Calculated results with some random noise added

baddeleyite (ZrO2), Sc substituting for Zr beside N on the O site | approximate HSE06 (remark: N_O–Sc_Zr(+4) may not be converged; the host may rearrange around N_O–Sc_Zr(+3)) | (+4/+3) level measured from the valence band maximum: 1.47 eV
wurtzite AlN [P63mc], nearest-neighbour pair of substitutional Zn on the Al site and substitutional Hf on the Al site | approximate HSE06 | ε(+1/0) − E_V: 0.47 eV